1. Bi1 Cu1 Pd2 (#160): ML-r²SCAN Drude plasma frequency 6.10 eV